Estimated by a model fitted to DFT

| crystal | system | functional | remark | result |
|---|---|---|---|---|
| monoclinic ZrO2 | nearest-neighbor pair of a La_Zr substitution and Cu substituting for Zr | surrogate HSE06 | shallow levels aren't counted | position of the -1/-2 level above the VBM 1.48 eV |
| cubic BN | one As atom in place of a host N atom in the first coordination shell of Cl on the N sublattice | ML-estimated HSE06 | shallow levels aren't counted | position of the +2/+1 level above the VBM 4.74 eV |